Machine-learning estimates, not calculations

| Crystal | Symmetry | Case | Functional | Result |
|---|---|---|---|---|
| zinc-blende GaP | F-43m | Si on Ga's site next to Sr on Ga's site | ML-estimated DFT-HSE06 | binding energy E_b (positive if bound) for Si_Ga[+1] + Sr_Ga[0] -> (Si_Ga–Sr_Ga)[+1] 0.34 eV |
| ferroelectric orthorhombic HfO2 | - | fluorine-for-oxygen substitution adjacent to a silicon-for-oxygen substitution (F_O–Si_O) | surrogate DFT-HSE06 | binding energy E_b (positive if bound) for F_O[-1] + Si_O[-2] -> (F_O–Si_O)[-3] 0.64 eV |